crystal  method  remark  valence band offset E_v(In0.375Ga0.625As) − E_v(In0.375Ga0.625P) [eV]
In0.375Ga0.625As/In0.375Ga0.625P on GaAs(001)  ML-HSE06+SOC  this method failed a lab check  0.6